A fitted model's guesses for real and hypothetical materials (not first-principles results).

ML-r2SCAN+rVV10 run on GaTeBr (Pnnm) finished: mean electron mass = 0.47 electron masses
ML-r²SCAN run on CaYPd5O2 (P4/mmm) finished: energy of formation = -1.30 eV per atom
ML-HSE06, on the structure from r2SCAN+rVV10 run on CuMg₂InSe₄ (Pmn2₁) finished: electronic permittivity in HSE06 = 5.60
ML-r2SCAN+U run on ZnHf₂(P₂O₇)₂ (P1̄), absolute temperature 300 K finished: isotopically pure lattice thermal conductivity = 1.31 W/(m K)
ML-r2SCAN+rVV10 with HSE06 band edges run on hafnium (101̄0)/ML molybdenum disulfide (remark: this method failed a lab check) finished: electron barrier = 0.98 eV
ML-r²SCAN run on Hf₃TiNb₁₂C₁₂N₄ (I4mm), (110) slab finished: surface energy = 1.56 J/m²
ML-HSE06 with spin–orbit coupling run on AlAs0.3125P0.5Sb0.1875/AlAs0.8125Sb0.1875 on InP(001) (remark: this method failed a lab check) finished: hole barrier from the first layer into the second = -0.05 eV
ML-HSE06 run on KBaAgAs₂Cl₁₀ (P2₁/m) finished: predicted band gap = 3.99 eV
ML-r²SCAN run on Sc3P2Se (P63/mmc), (0001) surface finished: work function = 4.72 eV
ML-HSE06 run on BiPO4 (I41/amd), Ga on O's site (remark: further charges may be stable) finished: transition level above valence band (0/-1) = 3.27 eV
ML-r2SCAN+rVV10, from the Fermi surface run on TbBiBr (P4/nmm) finished: mean plasma frequency = 4.29 eV
ML-r²SCAN run on CuGa₂/SiGe (110) stack finished: interface energy = 0.76 J/m²